Machine-learning estimates for materials that may not exist (not simulated directly):

Task: estimate the ML-r2SCAN with HSE06's shift result for glassy Ge–Te–Se (67 at.% Ge, 21 at.% Te and 12 at.% Se) (remark: a learned potential made the glass; this method failed a lab check).
Answer: estimated E$_{Tauc}$ 0.38 eV

Q: What does ML-r2SCAN, quasi-harmonic to first order give for TiGa3Si2 (P6322)?
A: The mean linear thermal expansion coefficient at 300 K from r2SCAN is 14.6 ppm/K.

Q: What does ML-r2SCAN+rVV10 with HSE06 band edges give for Fm-3m Au(111) on Pmn21 AgCu2PS4(010) (remark: this method failed a lab check)?
A: The Schottky barrier Φ$_n$ is 1.49 eV.

Q: What does ML-r²SCAN give for a film of NbCr$_2$ on ZnO(000$\bar{1}$)?
A: The energy per unit interface area is -1.25 J/m2.

Q: What does ML-r²SCAN give for CoNb3Mo4 (Pmmm)?
A: The bulk modulus B is 224 GPa.

Task: estimate the ML-HSE06 result for Ca-site Mg (Mg$_{\mathrm{Ca}}$) in calcium-ferrite-type CaCo$_2$O$_4$ (remark: further charges may be stable).
Answer: (+/0) donor level above the valence band 0.27 eV

Q: What does ML-r²SCAN give for a MoW/Al$_2$O$_3$ gate stack (remark: a learned potential made the glass; this method failed a lab check)?
A: The effective work function of the metal on the dielectric is 4.00 eV.

Task: estimate the ML-r²SCAN result for a film of Pd$_5$B$_2$ on ZnSe(001).
Answer: energy per unit interface area 0.97 J/m2

Q: What does ML-r²SCAN give for an Al$_3$N$_4$Y(10$\bar{1}$0) slab (P6$_3$mc, hexagonal)?
A: The E$_{surf}$ is 1.38 J/m2.

Task: estimate the ML-HSE06 result for interstitial O in AgNb3O8 (Ibam) (remark: further charges may be stable).
Answer: (+/0) donor level above the valence band 0.85 eV

Q: What does ML-r²SCAN give for a film of NbCr$_2$ on H-terminated diamond(111)?
A: The energy per unit interface area is 1.88 J/m2.

Q: What does ML-r2SCAN+rVV10 with HSE06 band edges give for In(101)/PbWO$_4$(001) (scheelite type)?
A: The Schottky barrier Φ$_n$ is 0.95 eV.

Q: What does ML-r2SCAN and r2SCAN+rVV10 give for Al$_2$BiNaP$_7$Sb$_3$ (P$\bar{1}$, triclinic)?
A: The electronic dielectric constant is 11.5.

Task: estimate the ML-r2SCAN+rVV10 with HSE06 band edges result for a P6$_3$/mmc RhTe(10$\bar{1}$0) contact to P6$_3$/mmc AgAlO$_2$(10$\bar{1}$0) (remark: this method failed a lab check).
Answer: Schottky barrier Φ$_n$ 1.29 eV

Q: What does ML-r2SCAN+rVV10 with HSE06 band edges give for Sr on Ag's site in NaAgO (I4/mmm) (remark: further charges may be stable)?
A: The (+/0) donor level above the valence band is 2.14 eV.

Task: estimate the ML-r²SCAN result for MgNi$_2$O$_8$V$_2$ (P2$_1$/c, monoclinic).
Answer: enthalpy of formation -2.23 eV per atom

Task: estimate the ML-r2SCAN with hybrid band edges result for amorphous Sc0.9Sn0.1O1.55 on GaN (remark: a learned potential made the glass; this method failed a lab check).
Answer: conduction band offset (CBO, barrier for electrons) 1.30 eV

Q: What does ML-r²SCAN give for Fe3V on amorphous HfO2 (remark: a learned potential made the glass)?
A: The work per unit area to separate the interface without relaxation is 2.80 J/m2.

Q: What does ML-r²SCAN give for glassy TiLuO$_x$ (Ti:Lu = 82:18) (remark: a learned potential made the glass)?
A: The zero-frequency dielectric constant is 27.4.

Task: estimate the ML-r²SCAN result for an InNi$_5$(151) slab (Cmmm, orthorhombic).
Answer: workfunction 4.51 eV

Task: estimate the ML-r2SCAN+U and HSE06 result for F$_6$MnV (P$\bar{1}$, triclinic).
Answer: static dielectric constant ε$_0$ 7.7

Q: What does ML-r2SCAN+rVV10 with HSE06 band edges give for AuIn$_2$(111)/monolayer TiS$_3$ (remark: this method failed a lab check)?
A: The Schottky barrier Φ$_n$ is 0.17 eV.

Task: estimate the ML-r2SCAN+rVV10 result for a film of F$\bar{4}$3m CdSe(110) on Pnnm FeSe$_2$(010) (remark: this method failed a lab check).
Answer: separation work 0.62 J/m2

Task: estimate the ML-r2SCAN and r2SCAN+rVV10 result for HgC$_4$O$_2$H$_4$Br$_2$ (C2/m, monoclinic).
Answer: electronic dielectric constant 3.50

Task: estimate the ML-HSE06 result for As$_3$F$_{17}$HRb (P2$_1$, monoclinic).
Answer: electronic dielectric constant 1.86

Task: estimate the ML-r²SCAN result for MgSTeZn (P3m1, trigonal) (remark: without LO-TO splitting).
Answer: highest Γ-point phonon frequency 332 cm-1

Task: estimate the ML-r²SCAN result for glassy Al$_{0.57}$Hf$_{0.3}$Zr$_{0.13}$O$_x$ (remark: a learned potential made the glass).
Answer: zero-frequency dielectric constant 13.8

Q: What does ML-r2SCAN with HSE06 band edges give for a film of Ta$_2$Co on GaP(100) (remark: this method failed a lab check)?
A: The Schottky barrier Φ$_n$ is 1.17 eV.

Task: estimate the ML-r²SCAN result for Mg$_2$SiSr (P4/nmm, tetragonal).
Answer: ω$_p$ 3.00 eV

Q: What does an ML model of a learned potential give for glassy Ge–Si–Sb–S (35 at.% Ge, 16 at.% Si, 11 at.% Sb and 38 at.% S)?
A: The mass per unit volume is 3.36 g cm⁻³.

Task: estimate the ML-r²SCAN result for a largely disordered SnRh/ZrO$_2$ gate stack (remark: a learned potential made the glass).
Answer: work per unit area to separate the interface without relaxation 0.81 J/m2

Task: estimate the ML-r²SCAN result for a H$_7$Y$_2$Zr(01$\bar{1}$2) slab (P$\bar{3}$m1, trigonal).
Answer: workfunction 2.44 eV